{"formula": "amorphous Zn-doped ZrO2 (6 cation % Zn)", "xc": "ML-r2SCAN with HSE06's shift", "remark": "a learned potential made the glass; this method failed a lab check", "predicted Tauc band gap [eV]": 5.1}
{"formula": "HfTiN", "sg": "C2/m", "xc": "ML-r2SCAN+rVV10", "shear modulus [GPa]": 97}
{"formula": "LiPbZnTaO6", "sg": "R3", "xc": "ML-r2SCAN", "static εr": 29}
{"formula": "AgScP2Se6", "sg": "P-31c", "case": "C on Se's site, in the growth that favours it most", "xc": "ML-r2SCAN+rVV10 with HSE06 band edges", "remark": "further charges may be stable", "defect formation energy with EF halfway between the VBM and CBM [eV]": 3.2}
{"formula": "Ru2GaAuSi2(112) surface", "sg": "Immm", "xc": "ML-r2SCAN", "electron work function [eV]": 4.9}
{"formula": "amorphous indium-tellurium-selenium (21 at.% In, 70 at.% Te and 9 at.% Se)", "xc": "ML-r2SCAN+rVV10", "remark": "a learned potential made the glass", "Young's modulus E [GPa]": 22}
{"formula": "trigonal SrMg2N2 (10-11)/rutile-type CoF2 (100) heterojunction", "xc": "ML-r2SCAN+rVV10 with HSE06 band edges", "valence band offset (film relative to the substrate) [eV]": 2.5}
{"formula": "Ca2DyPOs2O11", "sg": "P-6c2", "xc": "ML-r2SCAN", "formation energy from the elements [eV per atom]": -2.3}